Surrogate-model predictions

Q: What does ML-hybrid DFT (HSE06) give for a nearest-neighbor Sn_{Ga}–Fe_{Ga} pair in GaSb-I?
A: The binding energy (positive if they attract) (Fe_Ga(-1) + Sn_Ga(+1) → Fe_Ga–Sn_Ga(0)) is 0.25 eV.

Q: What does ML-estimated hybrid DFT (HSE06) give for a nearest-neighbor Hf_{i}–H_{i} pair in monoclinic HfO2?
A: The binding energy (positive if they attract) (Fermi level at the host's own trapped hole's level) is -0.66 eV.

Task: estimate the ML-predicted hybrid DFT (HSE06) result for a nearest-neighbor Zn_{Ti}–As_{O} pair in anatase TiO2.
Answer: binding energy (positive if they attract) (As_O(+5) + Zn_Ti(-2) → As_O–Zn_Ti(+3)) 2.25 eV

Q: What does ML-predicted hybrid DFT (HSE06) give for Sn on C's site next to interstitial F in C [Fd-3m]?
A: The binding energy (positive if they attract) (Fermi level at the conduction band's bottom) is 0.04 eV.

Q: What does ML-predicted hybrid DFT (HSE06) give for a nearest-neighbor Ti_{Mo}–B_{Mo} pair in 2H-MoS2?
A: The binding energy (positive if they attract) (B_Mo(-1) + Ti_Mo(-2) → B_Mo–Ti_Mo(-3)) is -0.43 eV.

Q: What does ML-hybrid DFT (HSE06) give for In on Si's site next to W on Hf's site in HfSiO4 [I41/amd]?
A: The binding energy (positive if they attract) (between neutral defects) is 3.6 eV.

Task: estimate the ML-predicted hybrid DFT (HSE06) result for a nearest-neighbor Be_{In}–B_{In} pair in bixbyite In2O3.
Answer: binding energy (positive if they attract) (B_In(0) + Be_In(0) → B_In–Be_In(0)) 0.43 eV

Task: estimate the surrogate hybrid DFT (HSE06) result for a nearest-neighbor Cu_{i}–V_{Al} pair in theta-Al2O3.
Answer: binding energy (positive if they attract) (Fermi level at the conduction band's bottom) 2.07 eV